Estimates, from a fitted model

For each compound: ML-estimated electrical resistivity [microhm-centimetres]; ML-estimated bulk modulus [gigapascals]; ML-estimated highest optical phonon frequency [cm^-1]; ML-estimated Debye temperature [K]; ML-estimated indentation hardness [GPa]
CeRh3Ge: 96 150 274 270 4.88
As7Cu9Eu2Zn3: 112 80 244 240 3.43
Ca2Cu6As5: 28.4 73 228 240 2.87
SnP2: 54 52 392 310 3.67
ScIr2B2C [I4/mmm, #139]: 50 250 1181 360 12.4
Cu5Sb3: 18.6 90 209 270 3.07
YbRh3C: 92 210 526 290 4.37
Si4Cu4Ni3: 21.3 160 411 420 6.3
SbPd2Sn: 36.2 110 192 200 3.04
MoNi: 27.0 240 260 460 5.5
CoTe1.7523S0.0177: 109 79 255 270 3.75
HoCo2F: 69 120 352 320 5.4
LuNi3P2: 66 170 404 380 8.4
CeSi4Os [Pmma, #51]: 132 140 453 380 9.0
Pd0.9Re0.1: 21.8 210 218 290 1.79
Tb2Ni3Mg9: 31.1 55 298 330 3.18
Pr(Bi3Ni)4 [Im-3]: 115 66 171 160 2.27
Ru0.92Cu0.08: 11.8 290 265 510 4.06
TiB12: 22.8 230 1068 1100 32.8
Rh3Mn: 17.6 210 239 430 2.65
SmNbB4: 23.8 220 825 770 20.0
SrFe2P1.25As0.75 [I4/mmm, #139]: 142 74 371 340 4.90
Ni0.7Rh0.3: 10.1 210 266 440 1.32
CaY2Ni2Sb2P2: 75 90 346 310 5.1